crystal & symmetry & functional & result \\
\hline
intermetallic PdPm(10-11) surface & P63/mmc & ML-r2SCAN & workfunction 2.97 eV \\
SrAg2SiS4 & I222 & ML-r2SCAN & electron band mass 0.267 m₀ \\
TcTePtBr5 & C2/m & ML-r²SCAN+rVV10 & compression modulus 18.3 GPa \\
V2CSb & R-3m & ML-r2SCAN & unscreened plasma frequency 3.83 eV \\